Estimated by a model fitted to DFT

At the ML-predicted HSE06 level, a defect pair of substitutional titanium and hydrogen in an interstitial position in cubic diamond (C) (remark: shallow levels aren't counted) shows a trap level E_t − E_v (-/0) of 3.57 eV. According to ML-HSE06, a defect pair of germanium on the zirconium site and chlorine in an interstitial position in monoclinic ZrO₂ [P2₁/c, No. 14] (remark: shallow levels aren't counted) has a trap level E_t − E_v (+/2+) of 0.51 eV. According to ML-estimated HSE06, a defect pair of phosphorus on the boron site and nickel in an interstitial position in h-BN (remark: shallow levels aren't counted) has a trap level E_t − E_v (2-/-) of 5.26 eV. According to ML-HSE06, Hf on Sc's site next to interstitial Mn in cubic Sc2O3 [Ia-3] (remark: shallow levels aren't counted) has a trap level E_t − E_v (-/0) of 5.34 eV. According to surrogate HSE06, a defect pair of nitrogen on the oxygen site and nitrogen on the oxygen site in HfO₂ [Pca2₁, No. 29] (remark: shallow levels aren't counted) has a trap level E_t − E_v (2-/+) of 2.72 eV. According to estimated HSE06, a defect pair of lithium on the zinc site and chromium in an interstitial position in B4 ZnO (remark: shallow levels aren't counted) has a trap level E_t − E_v (0/+) of 2.17 eV.